Surrogate-model predictions for real and hypothetical materials.

With ML-r2SCAN meta-GGA, we obtain for Sr4YTi19O14 (Im-3m, cubic) a heat of formation of -2.13 eV atom⁻¹.
Calculations on Si0.87Zr0.13O0.29N1.14 glass with ML-r2SCAN+rVV10 (remark: a learned potential made the glass) yield an E of 204 GPa.
Calculations on CdGd2O4 (Cmcm, orthorhombic) with ML-r2SCAN meta-GGA yield a G of 47.7 GPa.
With ML-r2SCAN meta-GGA, we obtain for a-SiO2/(Po,Tc)Ox/a-HfO2 (Po:Tc = 50:50 in the interlayer) (remark: a learned potential made the glass; this method failed a lab check; the HfO2 is largely crystalline) a gate threshold voltage shift of -0.627 V.